Estimated by a model fitted to DFT

estimated r²SCAN+rVV10 predicts that R-3m Pt2Te3(0001) on Cmcm CaAg(010) has an interface separation energy of 1.18 J/m2.

estimated r²SCAN+rVV10 gives Sc (0001) deposited on Sn-terminated 211 MAX-structured Zr2SnC (0001) (remark: this method has passed no lab check, and failed one on pairs that react) a work of interfacial separation per unit area of 3.35 J/m2.

estimated r²SCAN+rVV10 gives a film of Ti2O (01-11) [P-3m1] on NiS (11-20) [R3m] an interface separation energy of 2.91 J/m2.

estimated r²SCAN+rVV10 predicts that Cmcm La3TaO7(001) on Fm-3m RbF(100) has an interface separation energy of 0.54 J/m2.